ML estimates for materials that may not exist (not calculations).

When orthorhombic MnO₅Sr₄ [Fmm2] is calculated with ML-r2SCAN+U (remark: without LO-TO splitting), the highest-frequency Γ mode without LO–TO splitting is 475 cm-1.
When the monoclinic CrNpOS₂(001) surface [C2/m] is calculated with ML-DFT-r2SCAN, the E_surf is 0.80 J/m².
We ran ML-DFT-r2SCAN on the tetragonal CrNi₉V₂(110) surface [P4/mmm] and found that its E_surf is 2.66 J/m².
When hexagonal AsC₂ScZr₂ [P6₃/mmc] is calculated with ML-DFT-r2SCAN, the modulus of rigidity is 102 GPa.